Estimates, from a fitted model

For each compound: ML-estimated elastic stiffness constant C11 [GPa]; ML-estimated polycrystalline shear modulus [GPa]; ML-estimated volume modulus [GPa]; ML-estimated thermal conductivity [W/mK]
CuFePt | 238 65 180 46
Ba3CdNb2O9 | 227 66 130 2.0
Sb7Ta3 (space group Im-3m) | 203 69 110 14
As4Ga3In | 105 40 69 10
Cs0.85Rb0.15NaO | 64 13 31 1.0
Ag1.8Li0.2O | 97 14 76 1.2
CaNi5 | 190 63 130 47
B2N | 481 140 150 90